Machine-learning estimates, not calculations

## I4/mcm Zr2Ni(110) on P63/mmc Tc(10-10)
ML-r²SCAN+rVV10 results
work of interfacial separation: 4.94 J/m²

## Ti2GaN(0001) on an In2Ge2O7(111) substrate
ML-r²SCAN+rVV10 results
remark: this method failed a lab check: work of separation
work of interfacial separation: 4.61 J/m²

## NbRu(101) on an AlN(11-20) substrate
ML-r²SCAN+rVV10 results
remark: this method failed a lab check: work of separation
work of interfacial separation: 2.92 J/m²

## 1T'-MoTe2(001) on a SnO2(110) substrate
ML-r²SCAN+rVV10 results
remark: this method failed a lab check: work of separation
work of interfacial separation: 0.43 J/m²

## Fd-3m SrPd2(111) on R-3m PdCoO2(01-15)
ML-r²SCAN+rVV10 results
work of interfacial separation: 2.17 J/m²

## ThTe(100) on a V3Sn(100) substrate
ML-r²SCAN+rVV10 results
work of interfacial separation: 3.31 J/m²

## Hf3AlN(001) on a Nb4O5(201) substrate
ML-r²SCAN+rVV10 results
work of interfacial separation: 2.99 J/m²

## P63/mmc Cr2AlC(0001) on Pnnm OsP2(010)
ML-r²SCAN+rVV10 results
remark: this method failed a lab check: work of separation
work of interfacial separation: 5.12 J/m²

## NbSi2(0001) on a Cr2AlC(0001) substrate
ML-r²SCAN+rVV10 results
work of interfacial separation: 5.47 J/m²

## WP2(021) on a PrPt2(100) substrate
ML-r²SCAN+rVV10 results
work of interfacial separation: 3.16 J/m²

## WB(001) on a Mo2C(111) substrate
ML-r²SCAN+rVV10 results
work of interfacial separation: 4.08 J/m²

## Bi2O2Te(103) on a BaSnO3(110) substrate
ML-r²SCAN+rVV10 results
work of interfacial separation: 1.14 J/m²